ML-r2SCAN+rVV10 gives the (111) surface plane of GdCoAl₅ intermetallic (Cmcm) an electron work function of 4.00 eV. ML-r2SCAN with HSE06 band edges predicts that C49-TiSi2 on O-terminated diamond(110) (remark: this method failed a lab check) has an electron injection barrier of 3.18 eV. ML-DFT (r2SCAN) predicts that Ga₂AsSb(110) contacted by ZrPd₃ has a specific interfacial energy of 0.78 J/m^2. ML-DFT (r2SCAN) gives the strontium gallium ruthenium hydride Sr₃GaRu₂H₉ (P3̄m1) an estimated energy gap of 0.00 eV. ML-r2SCAN on a learned potential's paths predicts that Be migration by the vacancy mechanism in NaBeVO4 (I-4) (charge: 3, path: the easiest) has a barrier height for migration of 1.60 eV. ML-DFT (r2SCAN) gives SrMg₂P₂O₈ (P3̄) an estimated energy gap of 5.55 eV. ML-DFT (r2SCAN) predicts that the radium strontium tin oxide Ra₃SrSn₄O₁₂ (Pmmm) (remark: without LO-TO splitting) has a maximum zone-center phonon frequency (no LO-TO splitting) of 738 cm^-1. ML-DFT (r2SCAN) gives Sr2Ca3Mg2 (Cmmm) an estimated energy gap of 0.00 eV. ML-DFT (r2SCAN) gives amorphous SiO₂/HfO₂ with a mixed-oxide dipole layer (75% Ag, 25% Cs) (remark: a learned potential made the glass; this method failed a lab check; the HfO2 is largely crystalline) a threshold voltage shift of -1.351 V. ML-hybrid DFT (HSE06) predicts that Ba₃As₂S₈ (P3̄m1) has a high-frequency relative permittivity of 4.88. ML-r2SCAN with hybrid band edges predicts that amorphous Zr0.9Hf0.1O2 on GaN (remark: a learned potential made the glass; this method failed a lab check) has a conduction band offset (Zr₀.₉Hf₀.₁O₂ relative to GaN) of 1.33 eV. ML-hybrid DFT (HSE06) predicts that the holmium chromium molybdenum oxide Ho₈Cr₉Mo₃O₄₈ (R3) has an ε(0) of 8.2. ML-DFT (r2SCAN) gives Nb₂NiCu intermetallic (Fm3̄m) an electron-phonon resistivity at 300 K of 45.1 μΩ·cm. ML-DFT (r2SCAN) gives glassy Hf₀.₄₆Ti₀.₃₁La₀.₁₇Ba₀.₀₆O₁.₈₆ (remark: a learned potential made the glass) a static dielectric constant ε0 of 21.2. ML-DFT (r2SCAN) gives copper(II) cyanamide (I4̄2d) (at T = 300 K) a lattice thermal conductivity κ_pure of isotopically pure material of 3.7 W m⁻¹ K⁻¹. ML-DFT (r2SCAN) predicts that MgNbAl₆ intermetallic (P4/mmm) has a K0 of 103 GPa.